Estimated by a model fitted to DFT

| formula | system | method | result |
|---|---|---|---|
| beta-Si3N4 | (In_Si–P_Si) defect complex | ML-predicted HSE06 | pair binding energy for In_Si^-1 + P_Si^-1 ⇌ (In_Si–P_Si)^-2 (energy cost of separating the pair) -0.12 eV |
| zinc-blende ZnS | germanium diffusing interstitially, doubly negative | estimated r²SCAN | migration barrier 0.97 eV |